Calculated results with some random noise added

Formula, System, Method, Remark, Result
hexagonal GaN, Ge occupying one Ga site and substitutional P on the N site on neighbouring sites, approximate HSE06, -, binding energy (positive if they attract) (Ge_Ga(+1) + P_N(0) → Ge_Ga–P_N(+1)) 0.04 eV
"Hf0.5Zr0.5O2 in hafnia's polar orthorhombic form, with Hf and Zr in alternate (001) planes", C occupying one O site directly beside N at a site normally held by O, approximate HSE06, a level of C_O–N_O may be missing, location of ε(+1/0) above the valence band edge 3.3 eV
wurtzite AlN, nearest-neighbour pair of Ca on the Al sublattice and S substituting for N, approximate HSE06, -, ε(+1/0) measured down from the conduction band edge 4.96 eV
polar orthorhombic HfO2, Y on the Hf sublattice paired with Si on the Hf sublattice at nearest-neighbour distance, approximate HSE06, -, ε(-1/-3) referenced to the valence band edge 5.08 eV
diamond cubic Si, 1NN complex of the Li interstitial with Pt on the Si sublattice, approximate HSE06, -, pair binding energy for a Fermi level at the valence band's top -0.65 eV
theta-Al2O3, F_O-V_Al pair, approximate HSE06, -, fixed-charge binding energy for F_O(+1) + v_Al(-1) → F_O–v_Al(0) 1.53 eV